Properties predicted by machine learning for known or invented materials

When Cs6Rb3AtAu2O9 (P-1) (300 K) is calculated with ML-r2SCAN meta-GGA, the isotopically pure lattice thermal conductivity is 0.55 W/(m K).
We ran ML-r²SCAN+rVV10 on Pd(001) on Ti-ended Ti3AlC2(0001) (312 MAX structure) (remark: this method failed a lab check) and found that its work of separation is 5.76 J/m².
We ran ML-r2SCAN meta-GGA on FeBP metallic glass (atomic ratio Fe:B:P = 65:16:19) (remark: a learned potential made the glass) and found that its density is 6.79 g/cm³.
We ran ML-r2SCAN meta-GGA on Ba3ZnTiWO9 (P3m1) and found that its hole mass is 2.56 m_e.
When a dilute Cu solute in Pd (P63/mmc) is calculated with ML-r2SCAN meta-GGA, the heat of solution from its element is -0.16 eV.
When La3InSe6 (P21212) is calculated with ML-r2SCAN meta-GGA, the electronic permittivity is 8.3.
We ran ML-r²SCAN+rVV10 with HSE06 band edges on Ni3C(01-12) on an Y2MoO6(110) substrate (remark: this method failed a lab check) and found that its electron barrier is 0.43 eV.
When amorphous SiO2/HfO2 with a mixed-oxide dipole layer (75% Gd, 25% V) is calculated with ML-r2SCAN meta-GGA (remark: a learned potential made the glass; this method failed a lab check; the HfO2 is largely crystalline), the threshold shift is -0.342 V.
We ran ML-r²SCAN+rVV10 on a-SiN:H (43 at.% Si, 38 at.% N and 19 at.% H, density 2.864 g/cm³) (remark: a learned potential made the glass) and found that its Young's modulus is 210 GPa.
We ran ML-G0W0 with spin-orbit coupling on CsYZnS3 (Cmcm) and found that its predicted band gap is 4.46 eV.
When the (101) facet of Y-Pd-In compound YPdIn (Pnma) is calculated with ML-RPBE, the adsorption energy of H by RPBE is -0.43 eV.
We ran ML-r2SCAN meta-GGA on a PdTa/a-SiO2 stack (remark: a learned potential made the glass) and found that its unrelaxed work of separation is 0.94 J/m².
When samarium nickel germanide (Sm2Ni3Ge3) (C2/m) is calculated with ML-r2SCAN meta-GGA, the shear modulus is 54 GPa.
When Ge2Se3S3 (Pm) is calculated with ML-r²SCAN+D4, the shear modulus is 8.4 GPa.
When a dilute Rh impurity in Re (P63/mmc) is calculated with ML-r2SCAN meta-GGA, the heat of solution from its element is -0.47 eV.
When Rb2PdGe2S6 (Immm) is calculated with ML-r2SCAN meta-GGA, the predicted band gap is 1.81 eV.
We ran ML-r2SCAN meta-GGA on HfReNiRu (Pmmm) and found that its plasma frequency is 4.88 eV.
When La4Sb3Te (100) (I4/mmm) is calculated with ML-r²SCAN+rVV10, the work function is 3.33 eV.
We ran ML-HSE06 hybrid DFT on C replacing O (CO) in Cs3Rb2AtO6 (C2/m) (remark: further charges may be stable) and found that its transition level above valence band (+1/0) is 2.16 eV.
We ran ML-r²SCAN+rVV10 on Rh(111) on top of W2C(101) (ζ-Fe2N structure) (remark: this method failed a lab check) and found that its work of separation is 4.65 J/m².
We ran ML-r2SCAN meta-GGA on K2Ti(OH)6 (R-3) and found that its mean electron effective mass is 9.5 m_e.
When a neutral O vacancy (VO) in tin titanium oxide (Sn7TiO16) (P1) (in the oxygen-rich limit) is calculated with ML-r2SCAN meta-GGA, the formation energy is 4.00 eV.
When interstitial H in CdSe (F-43m) is calculated with an ML model of the study of a defect (r²SCAN, against HSE06's band edges) (remark: further charges may be stable), the defect's formation energy in mid-gap, under the growth that favours it is 1.34 eV.
We ran ML-r2SCAN meta-GGA on a neutral O vacancy (VO) in PdH2TeO6 (P1) (in the oxygen-rich limit) and found that its formation energy is 1.37 eV.
We ran ML-r²SCAN+rVV10 with HSE06 band edges on PdCu3(100) on a trigonal La2O3(01-11) substrate, fit 3 (remark: this method failed a lab check) and found that its electron barrier is 2.38 eV.
When a neutral B vacancy in Fe3GaB2 (P6/mmm) (B-rich) is calculated with ML-r2SCAN meta-GGA, the formation energy is 1.15 eV.
We ran ML-r2SCAN meta-GGA on a film of Nb3In on BP(110) and found that its interface energy is 0.98 J/m².
We ran ML-r²SCAN+rVV10 with HSE06 band edges on Dy on Hg's site in AgHg2AlTe4 (I-42m) (remark: further charges may be stable; 4f levels left out) and found that its transition level above valence band (+1/0) is 0.95 eV.
When a largely disordered SnRh/a-ZrO2 stack, interfacial oxygen 4.5 nm⁻² is calculated with ML-r2SCAN meta-GGA (remark: a learned potential made the glass), the unrelaxed work of separation is 2.74 J/m².
We ran ML-r²SCAN with HSE06's shift on amorphous As63Ge6Te31 (remark: a learned potential made the glass; this method failed a lab check) and found that its predicted Tauc gap is 0.69 eV.
We ran ML-r²SCANh on Ra2Te5S3 (P3121) and found that its formation energy is -0.94 eV/atom.
When amorphous Ti69Si31 oxide is calculated with ML-r2SCAN meta-GGA (remark: a learned potential made the glass), the static dielectric constant is 15.2.